ML-r2SCAN gives amorphous Hf66N34 oxide (remark: a learned potential made the glass) a static dielectric constant of 16.5.